Estimated by a model fitted to DFT

HfSiO$_4$ (hafnium(IV) silicate) in I4$_1$/amd, iron interstitial defect adjacent to an yttrium-for-silicon substitution
functional: estimated HSE06
binding energy for ($\mathrm{Y_{Si}}$–$\mathrm{Fe_{i}}$)$^{•}$ formed from $\mathrm{Y_{Si}}$′ + $\mathrm{Fe_{i}}^{••}$ (> 0 is attractive): 1.35 eV

monoclinic hafnium(IV) oxide, molybdenum-for-hafnium substitution adjacent to an aluminum-for-hafnium substitution
functional: ML-predicted HSE06
binding energy for ($\mathrm{Al_{Hf}}$–$\mathrm{Mo_{Hf}}$)$^{×}$ formed from $\mathrm{Al_{Hf}}$′ + $\mathrm{Mo_{Hf}}^{•}$ (> 0 is attractive): 0.4 eV

quartz (silicon(IV) oxide) in P3$_2$21, sodium interstitial defect adjacent to a fluorine interstitial defect
functional: ML-HSE06
binding energy for ($\mathrm{F_{i}}$–$\mathrm{Na_{i}}$)$^{×}$ formed from $\mathrm{F_{i}}$′ + $\mathrm{Na_{i}}^{•}$ (> 0 is attractive): 1.41 eV

4H-SiC in P63mc, As on Si's site next to Sc on C's site
functional: estimated HSE06
binding energy for ($\mathrm{As_{Si}}$–$\mathrm{Sc_{C}}$)$^{••}$ formed from $\mathrm{As_{Si}}^{•}$ + $\mathrm{Sc_{C}}^{•}$ (> 0 is attractive): 0.45 eV

monoclinic gallium sesquioxide, sodium-for-gallium substitution adjacent to an indium-for-gallium substitution
functional: ML-HSE06
binding energy for ($\mathrm{In_{Ga}}$–$\mathrm{Na_{Ga}}$)$^{•}$ formed from $\mathrm{In_{Ga}}^{×}$ + $\mathrm{Na_{Ga}}^{•}$ (> 0 is attractive): 0.05 eV

α-tin(II) oxide in P4/nmm, iodine-for-oxygen substitution adjacent to a gallium-for-oxygen substitution
functional: ML-estimated HSE06
binding energy for ($\mathrm{Ga_{O}}$–$\mathrm{I_{O}}$)$^{×}$ formed from $\mathrm{Ga_{O}}$′ + $\mathrm{I_{O}}^{•}$ (> 0 is attractive): 0.68 eV

AlN (aluminium nitride), lithium-for-aluminum substitution adjacent to a gallium-for-nitrogen substitution
functional: surrogate HSE06
binding energy for ($\mathrm{Ga_{N}}$–$\mathrm{Li_{Al}}$)$^{••••}$ formed from $\mathrm{Ga_{N}}^{••••}$ + $\mathrm{Li_{Al}}^{×}$ (> 0 is attractive): 5.56 eV

diamond cubic Si in Fd-3m, B on Si's site next to interstitial N
functional: surrogate HSE06
binding energy for Fermi energy at mid-gap (> 0 is attractive): 1.16 eV

alpha-Al2O3 in R-3c, Be on Al's site next to La on Al's site
functional: ML-HSE06
binding energy for neutral pair from neutral constituents (> 0 is attractive): 0.95 eV

2H-moly disulfide in P6$_3$/mmc, zinc-for-molybdenum substitution adjacent to a chlorine-for-sulfur substitution
functional: ML-predicted HSE06
binding energy for ($\mathrm{Cl_{S}}$–$\mathrm{Zn_{Mo}}$)′ formed from $\mathrm{Cl_{S}}^{•}$ + $\mathrm{Zn_{Mo}}$′′ (> 0 is attractive): 1.59 eV

wurtzite ZnO in P63mc, Na on Zn's site next to Nb on Zn's site
functional: ML-predicted HSE06
binding energy for neutral pair from neutral constituents (> 0 is attractive): 3.11 eV

monoclinic ZrO2 in P21/c, Fe on Zr's site next to Zn on Zr's site
functional: surrogate HSE06
binding energy for ($\mathrm{Fe_{Zr}}$–$\mathrm{Zn_{Zr}}$)$^{•••}$ formed from $\mathrm{Fe_{Zr}}^{•}$ + $\mathrm{Zn_{Zr}}^{••}$ (> 0 is attractive): 0.05 eV

HfZrO4 in Pc, B on Zr's site next to Na on Hf's site, an ordered alloy
functional: ML-predicted HSE06
binding energy for ($\mathrm{B_{Zr}}$–$\mathrm{Na_{Hf}}$)$^{×}$ formed from $\mathrm{B_{Zr}}^{×}$ + $\mathrm{Na_{Hf}}^{×}$ (> 0 is attractive): 1.66 eV

wurtzite GaN in P63mc, O on N's site next to interstitial Li
functional: surrogate HSE06
binding energy for Fermi energy at the conduction band edge (> 0 is attractive): -0.33 eV

wurtzite beryllium monoxide, strontium-for-beryllium substitution adjacent to a carbon-for-beryllium substitution
functional: surrogate HSE06
binding energy for ($\mathrm{C_{Be}}$–$\mathrm{Sr_{Be}}$)′′′′ formed from $\mathrm{C_{Be}}$′′′′ + $\mathrm{Sr_{Be}}^{×}$ (> 0 is attractive): 1.98 eV

β-trisilicon tetranitride in P6$_3$/m, lanthanum-for-silicon substitution adjacent to an indium-for-silicon substitution
functional: ML-estimated HSE06
binding energy for ($\mathrm{In_{Si}}$–$\mathrm{La_{Si}}$)$^{×}$ formed from $\mathrm{In_{Si}}$′ + $\mathrm{La_{Si}}^{•}$ (> 0 is attractive): 0.74 eV